IIRC the ML-estimated formation enthalpy of Eu3CoF11 is around -3.64 eV/atom.
The ML-estimated Debye temperature Θ_D shown by CaGe2B2O8 is 501 K.
For Cd3As0.71P1.29: ML-estimated band-gap energy ≈ 0.27 eV
CdBiSeCl2? ML-estimated thermal conductivity is 0.0062 W/(cm K).